Estimates, from a fitted model

For each compound: ML-estimated bandgap [electronvolts]; ML-estimated rigidity [GPa]
CuSi₀.₀₂Ag₂S₄P₀.₉₈: 2.43 17.6
Sn0.4Ge0.6Pt2S6: 1.49 29.0
Ga₂P₄Sr₃: 1.61 31.5
Cu₂HgSnO₀.₂₅S₃.₇₅: 0.95 24.0
BaNdBiO₄: 3.01 37.5
Na₂In₂SiSe₆: 2.64 10.7
Na₂Cd₀.₉₇Zn₀.₀₃SnS₄: 2.54 9.5
Cu0.5GePb1.75SSe3: 1.13 16.9
Zn2SiBiPO8: 3.91 39.3
Te₀.₇₅S₀.₂₅I₄: 1.36 5.4
Ag₀.₈₅BrCu₀.₁₅: 2.41 8.3
Cs2HgPtCl6: 2.45 8.3
Zr₃O₄: 0.46 95
Bi2S2.99Se0.01: 1.26 20.1
Al5PH9: 3.70 20.0
Ga0.65Al0.35As0.134Sb0.866: 1.02 33.3
In₂FeS₃.₇₈Se₀.₂₂: 1.38 22.9
LaSbO₄: 3.95 49.3
S₀.₉₉Se₀.₀₁: 2.68 6.1
Ba₃Ag₂(GeS₄)₂: 2.72 21.3
ZnNiO₃ [P2₁/c, no. 14]: 1.35 60
Cr₃I₁₀O₉: 1.21 13.0
Mn₀.₁Zn₀.₉MoO₄ [P2/c, no. 13]: 2.67 38.4
Li₂Pr₂Sn₃O₁₀: 4.18 72
CuO₃: 1.74 25.3
CaIn₂(As₂O₇)₂: 3.74 39.5
Mn0.3Sr0.7ZnTe2: 1.59 18.5
Sr₂Co₃S₂: 0.60 34.9
Cs₄HgSe₄HO₀.₄₉Te₀.₀₁: 1.75 6.7
CsPbBr₁.₂₁Cl₁.₇₉: 2.69 8.1
Mg₂.₀₉Cd₀.₉₁P₂: 1.75 33.2
SmS₂: 1.97 43.8